Estimated by a model fitted to DFT

{"formula": "cobalt(0001) in contact with N-terminated tantalum nitride (11−21) (ε-TaN structure)", "xc": "ML-estimated r²SCAN+rVV10", "remark": "this method has passed no lab check, and failed one on pairs that react", "work of separation [J/m^2]": 3.37}
{"formula": "Fm-3m SrO(100) on I4/mmm Ba2ZrS4(001)", "xc": "ML-estimated r²SCAN+rVV10", "work of separation [J/m^2]": 0.67}
{"formula": "Pmmn TaNi3(010) deposited on P21/c zirconia(110)", "xc": "ML-estimated r²SCAN+rVV10", "remark": "this method failed a lab check: work of separation", "work of separation [J/m^2]": 2.15}
{"formula": "Im-3m niobium(111) deposited on P4/mmm MnIr(110)", "xc": "ML-estimated r²SCAN+rVV10", "work of separation [J/m^2]": 4.39}
{"formula": "Fm-3m copper(100) deposited on Pnnm copper diselenide (001)", "xc": "ML-estimated r²SCAN+rVV10", "work of separation [J/m^2]": 2.18}
{"formula": "P42/mnm ruthenium dioxide (101) deposited on Pm-3m Ba3SnO(100)", "xc": "ML-estimated r²SCAN+rVV10", "work of separation [J/m^2]": 2.23}
{"formula": "Imma BaAg2(011) deposited on I4/mmm titanium trialuminide (101)", "xc": "ML-estimated r²SCAN+rVV10", "work of separation [J/m^2]": 1.79}
{"formula": "Pm-3n niobium-germanium(100) deposited on Fm-3m cobalt(110)", "xc": "ML-estimated r²SCAN+rVV10", "work of separation [J/m^2]": 3.95}
{"formula": "Fm-3m ytterbium(111) deposited on R-3m RbLuSe2(10-14)", "xc": "ML-estimated r²SCAN+rVV10", "remark": "this method failed a lab check: work of separation", "work of separation [J/m^2]": 0.66}
{"formula": "I4/mmm TiAl3(001) on Pm-3m SrZrO3(100)", "xc": "ML-estimated r²SCAN+rVV10", "remark": "this method failed a lab check: work of separation", "work of separation [J/m^2]": 1.48}
{"formula": "Fm-3m lanthanum dihydride (110) deposited on Pmn21 tantalum iridium telluride (001)", "xc": "ML-estimated r²SCAN+rVV10", "work of separation [J/m^2]": 0.97}
{"formula": "C2/m Gd3BiO3(100) on Pm-3m KMgH3(110)", "xc": "ML-estimated r²SCAN+rVV10", "work of separation [J/m^2]": 1.22}